* Sc5P4S (I4/m): ML-r2SCAN meta-GGA interband ε2 (0.75 eV) 1.1
* La2ScHfNi4 (P2/m): ML-r2SCAN meta-GGA interband ε2 (0.75 eV) 39
* LaPd₃Pt₂ (Cmmm, no. 65): ML-r2SCAN meta-GGA interband ε2 (0.75 eV) 38
* Ba₂Zn₂P (Cmmm, no. 65): ML-r2SCAN meta-GGA interband ε2 (0.75 eV) 14